Within ML-RPBE, the (021) surface of Zr2CdSn [Cmmm] is found to have an adsorption energy of N by RPBE of -1.69 eV.